{"formula": "dimagnesium germanide", "sg": "Fm-3m", "case": "B_Ge center", "xc": "ML-r2SCAN with HSE06 band edges", "remark": "further charges may be stable", "acceptor level (0/-) above Ev [eV]": 0.01}
{"formula": "GaSr3Ge3", "sg": "C2/m", "xc": "ML-DFT-r2SCAN", "plasma energy [eV]": 1.60}
{"formula": "Sc2Ca4O", "sg": "I4_1/amd", "case": "Ca and Sc on each other's sites, charge: 0", "xc": "ML-DFT-r2SCAN", "E_f (close antisite pair) [eV]": 0.41}
{"formula": "interface of LaSc0.25Al0.75O3 with AgNb0.5Ta0.5O3 on CaHfO3(001)", "xc": "an ML model of a dielectric-dependent hybrid+SOC", "remark": "this method failed a lab check", "VBO (LaAl0.75Sc0.25O3 relative to AgTa0.5Nb0.5O3) [eV]": -0.76}
{"formula": "Ti4MoMn5", "sg": "P4/mmm", "xc": "ML-DFT-r2SCAN", "bulk modulus B0 [GPa]": 128}
{"formula": "Ce3MnGa5O14", "sg": "P321", "case": "at 300 K", "xc": "ML-r2SCAN+U", "lattice contribution to thermal conductivity in the isotopically pure limit [W/m-K]": 2.01}
{"formula": "amorphous Te81Nb10Pb9 oxide", "xc": "ML-r2SCAN with HSE06's shift", "remark": "a learned potential made the glass; this method failed a lab check", "estimated optical gap E_opt from Tauc extrapolation [eV]": 3.56}
{"formula": "Ir(111)/1L-MoSSe (Se side down)", "xc": "ML-r2SCAN+rVV10 with HSE06 band edges", "remark": "this method failed a lab check", "n-type Schottky barrier height [eV]": 1.02}
{"formula": "amorphous AlLaON (32.2 at.% Al, 10.2 at.% La, 45.5 at.% O and 12.1 at.% N)", "xc": "ML-DFT-HSE06", "remark": "a learned potential made the glass", "estimated gap with tail states [eV]": 4.07}
{"formula": "RbBa4Ta2CrO11", "sg": "R3", "case": "at 300 K", "xc": "ML-DFT-r2SCAN", "lattice contribution to thermal conductivity in the isotopically pure limit [W/m-K]": 3.15}
{"formula": "amorphous tantalum boron gallium oxide (B/(Ta+B+Ga) = 0.41, Ga/(Ta+B+Ga) = 0.14)", "xc": "ML-r2SCAN+rVV10", "remark": "a learned potential made the glass", "ΔE_form [eV atom⁻¹]": -2.70}
{"formula": "NpK4O5", "sg": "I4", "xc": "ML-DFT-HSE06", "estimated Eg [eV]": 4.04}
{"formula": "Y2MgTe4", "sg": "C2/m", "xc": "ML-r2SCAN, quasi-harmonic to first order", "mean linear thermal expansion coefficient at 300 K from r2SCAN [×10⁻⁶ K⁻¹]": 13.4}
{"formula": "Rb2Zr3Si3Pb2O15", "sg": "Pnma", "case": "(011) surface, from the bulk band edges", "xc": "ML-DFT-HSE06", "IP [eV]": 6.71}
{"formula": "lutetium sesquitelluride", "sg": "R-3c", "case": "(0001) facet", "xc": "ML-DFT-r2SCAN", "IP [eV]": 6.16}
{"formula": "Zn12Pd", "sg": "C2/c", "xc": "ML-DFT-r2SCAN", "heat of formation [eV atom⁻¹]": -0.10}
{"formula": "Fe8Si", "sg": "I4/mmm", "case": "V_Si (q = 0) center, at the Si-rich extreme", "xc": "ML-DFT-r2SCAN", "ΔEf [eV]": 2.58}
{"formula": "amorphous silicon hafnium oxide (Si0.54Hf0.46O2)", "xc": "ML-r2SCAN+rVV10", "remark": "a learned potential made the glass", "Young's modulus (Y) [GPa]": 86}
{"formula": "K2PtS2(011) deposited on LaCuOS(001)", "xc": "ML-r2SCAN+rVV10 with HSE06 band edges", "VBO (K2PtS2 relative to LaCuOS) [eV]": -0.45}
{"formula": "MgSi10C10", "sg": "P3m1", "case": "Si_Mg center", "xc": "ML-DFT-HSE06", "remark": "further charges may be stable", "donor level (+/0) above Ev [eV]": 1.86}
{"formula": "Sc3Ir2", "sg": "I4/mmm", "xc": "ML-DFT-r2SCAN", "heat of formation [eV atom⁻¹]": -0.92}
{"formula": "Ba5P2OSe", "sg": "Cmc2_1", "xc": "ML-r2SCAN+rVV10", "estimated Eg [eV]": 1.04}
{"formula": "nickel gallium oxide", "sg": "I4_1/amd", "xc": "ML-DFT-r2SCAN", "hole mass [m_e]": 2.82}
{"formula": "Mo2RuSe4", "sg": "P-1", "case": "N_Se center, defect formation energy minimized over growth conditions", "xc": "ML-r2SCAN with HSE06 band edges", "remark": "further charges may be stable", "formation energy with the Fermi level at midgap [eV]": 2.13}
{"formula": "ordered C2Li6.5Na2.5O8P", "sg": "C2/c", "xc": "ML-r2SCAN+rVV10", "effective mass of electrons [m_e]": 0.90}
{"formula": "VCo2Te3", "sg": "P2_1/m", "xc": "ML-DFT-r2SCAN", "electrical resistivity at 300 K [uOhm cm]": 151}
{"formula": "GaN covered by amorphous MgN0.18O0.73", "xc": "ML-r2SCAN with hybrid band edges", "remark": "a learned potential made the glass; this method failed a lab check", "CBO (Mg1O0.73N0.18 relative to GaN) [eV]": 0.15}
{"formula": "InCu2Pd3", "sg": "Cmmm", "xc": "ML-DFT-r2SCAN", "plasma energy [eV]": 5.72}
{"formula": "Bi2Th2Se5O14", "sg": "R-3c", "case": "(10-14) facet, from the bulk band edges", "xc": "ML-DFT-r2SCAN", "IP [eV]": 5.99}
{"formula": "FeB4 on GaAs(001)", "xc": "ML-r2SCAN with HSE06 band edges", "remark": "this method failed a lab check", "n-type Schottky barrier height [eV]": 0.61}
{"formula": "Pd(100)/1L-SnO", "xc": "ML-r2SCAN+rVV10", "unrelaxed interfacial cleavage energy [J/m^2]": 2.52}